Estimated by a model fitted to DFT

cubic PbTe(111) covered by rhombohedral Al2O3(0001) / ML-estimated r²SCAN+rVV10 / interface separation energy 0.93 J/m2